Estimated by a model fitted to DFT

## Pb(111) on O-ended PtCoO2(01−11) (delafossite structure)
surrogate r2SCAN+rVV10 results
remark: this method has passed no lab check, and failed one on pairs that react
work of interfacial separation per unit area: 1.65 J m-2

## tetragonal TiSb<sub>2</sub>(101)/hexagonal ZrB<sub>2</sub>(0001) stack
surrogate r2SCAN+rVV10 results
interface separation energy: 3.38 J m-2

## hexagonal YCu<sub>5</sub>(10-10)/tetragonal Fe<sub>2</sub>B(101) stack
surrogate r2SCAN+rVV10 results
interface separation energy: 3.02 J m-2

## Pb(001) on top of Mo<sub>2</sub>B(101)
surrogate r2SCAN+rVV10 results
remark: this method has passed no lab check, and failed one on pairs that react
work of interfacial separation per unit area: 2.19 J m-2

## cubic TiN(100)/cubic YPd<sub>3</sub>(110) stack
surrogate r2SCAN+rVV10 results
interface separation energy: 2.35 J m-2

## TiAl(101) on top of Zr-terminated CaZrO<sub>3</sub>(010)
surrogate r2SCAN+rVV10 results
remark: this method failed a lab check: a work of adhesion's change between two substrates
work of interfacial separation per unit area: 1.85 J m-2

## cubic TiW(110) [bcc (110)]/orthorhombic YF<sub>3</sub>(010) stack
surrogate r2SCAN+rVV10 results
remark: this method failed a lab check: work of separation
interface separation energy: 0.97 J m-2

## TiSi<sub>2</sub>(001) (Cmcm)/cubic YZn(110) stack
surrogate r2SCAN+rVV10 results
interface separation energy: 2.73 J m-2

## hexagonal TaSi<sub>2</sub>(10-10)/cubic Mo<sub>3</sub>Ga(100) stack
surrogate r2SCAN+rVV10 results
interface separation energy: 5.05 J m-2

## L12-ordered CuAu<sub>3</sub>(110)/rhombohedral KTbS<sub>2</sub>(10-14) stack
surrogate r2SCAN+rVV10 results
remark: this method failed a lab check: work of separation
interface separation energy: 1.24 J m-2

## R-3m Pt2Te3(0001) on P-3m1 Pd3P2S8(0001)
surrogate r2SCAN+rVV10 results
remark: this method failed a lab check: work of separation
interface separation energy: 0.16 J m-2

## hexagonal LaSeF(10-10)/orthorhombic LaOS(201) stack
surrogate r2SCAN+rVV10 results
interface separation energy: 1.06 J m-2